Surrogate-model predictions

Compound & Space group & Case & Theory & Remark & Result \\
\hline
wurtzite ZnO & - & 1NN complex of the K_i defect with an interstitial Co atom & ML-estimated HSE06 & shallow levels aren't counted & transition level above valence band (+3/+2) 0.81 eV \\
Hf0.5Zr0.5O2 in hafnia's polar orthorhombic form, with Hf and Zr in alternate (001) planes & - & Se_O-Ti_Hf complex & ML-predicted HSE06 & shallow levels aren't counted & location of ε(-1/-2) above the valence band edge 4.99 eV \\
zinc-blende InP & F-43m & substitutional Sn on the In site as a nearest neighbour of Cl substituting for P & surrogate HSE06 & shallow levels aren't counted & transition level above valence band (+2/+1) 0.47 eV \\
β-Ga2O3 & C2/m & B on the Ga site next to an O_i interstitial & ML-HSE06 & shallow levels aren't counted & transition level above valence band (+1/0) 1.6 eV \\